Crystal, Space group, System, Functional, Remark, Result
aluminum monophosphide, No. 216, point defect O_P, ML-r²SCAN with HSE06 band edges, further charges may be stable, (+/0) donor level above the valence band 1.43 eV
LaPt6Sn, No. 225, -, ML-r²SCAN, -, B0 188 GPa
amorphous Sn17.7Ga12Zr5.7O64.7, -, -, ML-r²SCAN, a learned potential made the glass, static relative permittivity 14.7
"R-3m SrCN2(01-12) on Pnma CaZrO3(100), fit 2", -, -, ML-r²SCAN+rVV10, this method failed a lab check, work of separation (WoS) 1.19 J m-2
Li2Cu3, No. 2, -, ML-r²SCAN, -, shear modulus μ 28.1 GPa
CaHf5S10, No. 164, -, ML-r²SCAN+rVV10, -, ħω_p 2.80 eV
MgZnRhO4, No. 38, "point defect Vac_Mg^{0}, Mg-rich conditions", ML-r²SCAN, -, formation energy 7.08 eV
MnRuIrAs, No. 8, -, ML-r²SCAN, -, ħω_p 2.55 eV
Y4HfIn5 (110) surface, No. 123, -, ML-RPBE, -, DFT (RPBE) adsorption energy for N* -1.58 eV
Rb3Ba2CeO6, R-3m, -, ML-r²SCAN, -, B0 55 GPa
AuGeS, Amm2, "Ge and Au on each other's sites, charge: 0", ML-r²SCAN+rVV10, -, antisite pair formation energy (nearby sites) 0.95 eV
Sn3S5, Cc, -, ML-r²SCAN+rVV10, -, effective mass of a hole (m*h) 1.27 m₀
anti-K2NiF4-type Ca4P2O (001)/tetragonal GeO2 (100) interface, -, -, ML-r²SCAN+rVV10 with HSE06 band edges, -, barrier height for holes going from the film to the substrate 3.52 eV
ZnAlOP (201) surface, No. 5, -, ML-r²SCAN, -, E_vac − E_VBM 5.32 eV
CdZn2Te3, No. 44, -, ML-r²SCAN, -, electronic contribution to the dielectric constant from r2SCAN 7.69
LaYb3Cd4Pd30 (11-20) surface, No. 166, -, ML-r²SCAN, -, vacuum work function 4.42 eV